Estimates for ideal, clean interfaces

Task: estimate the estimated r2SCAN+rVV10 result for a cubic Pb(111)/orthorhombic Cu3Ge(001) junction.
Answer: work of interfacial separation 1.6 J/m^2

Task: estimate the estimated r2SCAN+rVV10 result for a tetragonal Mo3B2(100)/tetragonal CuInTe2(001) junction (remark: this method failed a lab check: work of separation).
Answer: work of interfacial separation 2.7 J/m^2

Task: estimate the estimated r2SCAN+rVV10 result for Cmcm CaAg(111) on Fdd2 Ba3P4(100) (remark: this method failed a lab check: work of separation).
Answer: work of interfacial separation 1.2 J/m^2

Q: What does estimated r2SCAN+rVV10 give for an orthorhombic RuB2(001)/cubic Ni(100) junction?
A: The work of interfacial separation is 3.7 J/m^2.

Q: What does estimated r2SCAN+rVV10 give for an orthorhombic GdGaO3(100)/orthorhombic Zn2PN3(100) junction?
A: The work of interfacial separation is 1.2 J/m^2.

Q: What does estimated r2SCAN+rVV10 give for P63/mcm Hf5Si3(0001) on R-3m Ba2NF(01-12) (remark: this method failed a lab check: work of separation)?
A: The work of interfacial separation is 1.8 J/m^2.

Task: estimate the estimated r2SCAN+rVV10 result for a tetragonal MnAl(001)/cubic LaPd3(111) junction.
Answer: work of interfacial separation 2.8 J/m^2

Task: estimate the estimated r2SCAN+rVV10 result for a tetragonal TaAs(101)/tetragonal Hf3Si2(111) junction.
Answer: work of interfacial separation 3.8 J/m^2